MnSi4Ir7 (P3, trigonal) by ML-r2SCAN => reflectance at 550 nm 49 %
ScZr6Ag2 (C2/m) by ML-r2SCAN => elastic stiffness constant C33 132 GPa
CoRuGa2 (P4/mmm) by ML-r2SCAN => maximum spin moment within an atomic sphere 0.9 μB
ScNi2Al5 (Immm, orthorhombic) by ML-r2SCAN => absorptive part of the interband relative permittivity at 1.25 eV 25
Sr13Cu35Ir2Rh28 (I4/mmm, tetragonal) by ML-r2SCAN => Fermi-level density of states g(E_F) in the presence of SOC 0.7 per eV per atom
V3Ag2Se6S2 (P-62m, hexagonal) by ML-r2SCAN => maximum plasma energy ħω_p 1.6 eV
Dy2Zr6Ti3NbB8 (Cm, monoclinic) by ML-r2SCAN => absorptive part of the interband relative permittivity at 1.25 eV 25
NaInSnP2 (R3m, rhombohedral), at 300 K by ML-r2SCAN => lattice thermal conductivity along [001] 1.5 W m⁻¹ K⁻¹
B2Se3S6 (P2_1, monoclinic), (11-1)-oriented surface, from the bulk band edges by ML-HSE06 => E_vac − E_CBM 3.9 eV
ScTi3N4 (P4/nmm, tetragonal) by ML-r2SCAN => absorptive part of the interband relative permittivity at 1.25 eV 5.2
CdAg2IrBr8 (P2/m) by ML-r2SCAN+rVV10 => ρ 6.0 g/cm³
Pt3Ge (Imma, orthorhombic) by ML-r2SCAN => ε″(633 nm) 33
Fd-3m ZnAl2O4(110) on Pnma LaFeO3(100) by ML-r2SCAN+rVV10 with HSE06 band edges => conduction band discontinuity ΔE_c (positive if higher in ZnAl2O4) 1.8 eV
CsCuZnF6 (Cm) by ML-r2SCAN+U => maximum local magnetic moment 1.3 μB
K2Li12Te7 (P-3, trigonal) by ML-r2SCAN shifted to the HSE06 gap => real refractive index (589 nm) 2.3
AcVO3 (C2/c, monoclinic) by ML-r2SCAN+U and HSE06 => ionic dielectric constant 20